Estimates, from a fitted model

# ML-estimated bulk modulus [GPa]; ML-estimated melting point [K]; ML-estimated shear modulus μ [GPa]; ML-estimated formation enthalpy per atom [eV/atom]
LaSbO4: 111 2000 49.3 -2.67
SeZr: 118 2200 66 -1.45
LaCo2P2C: 142 1700 80 -0.78
AgCd4Ge3Lu: 72 950 32.4 -0.24
NaZn0.72Cu0.28F3: 63 1000 27.3 -2.66
SrH2SeO5: 48.9 920 23.0 -1.63
CuSb2S4: 30.7 780 14.6 -0.31
GdSr2Sb7Pb3O24: 128 1600 64 -1.99
W5N6 (tungsten nitride): 362 2300 159 -0.31
Co6Se (cobalt selenide): 149 1400 63 -0.05
TaGePt: 207 1700 56 -0.51
CeO2P2: 82 1700 45.7 -2.38
Sr3MgTa2O9: 148 2300 88 -3.34
KYPO4F: 68 1600 36.4 -3.31
Sr1.9Ca0.1CrReO6: 173 2100 81 -2.60
KMnH3 (potassium manganese hydride) (Pm-3m): 34.2 870 24.7 -0.21
ZnFe8O14 (zinc iron oxide): 194 1700 67 -1.72
Cr2CO4: 116 1700 65 -1.93
H10Mg3Rb4: 24.1 800 18.5 -0.35
Ru2V2C3 (ruthenium vanadium carbide): 290 2000 137 -0.24
Y0.9Er0.1CoC (yttrium erbium cobalt carbide): 147 1800 60 -0.43
Pr4Nd2O9 (praseodymium neodymium oxide): 133 2300 51 -3.73
CeSb12Ir4: 105 1500 57 -0.48
LuCr5.4Pd0.6Ge6 (lutetium chromium palladium germanide): 126 1400 80 -0.28
Ta4Cd3O13: 175 1800 74 -2.61
Ni3Al2Si6O18: 126 1800 68 -2.79
Cd-Pb-Sn compound Cd2Pb0.25Sn0.75: 46.0 530 16.4 0.00
Zr3Cu4Si5.92Ge0.08 (I4/mmm): 137 1600 86 -0.57
Sc2Zn3Se6 (scandium zinc selenide): 53 1400 26.1 -1.30
K3ZnO3 (potassium zinc oxide): 44.1 1000 15.9 -1.53
TeOCl2: 13.3 400 7.6 -0.86
KAlSi (potassium aluminum silicide): 34.8 1100 23.4 -0.20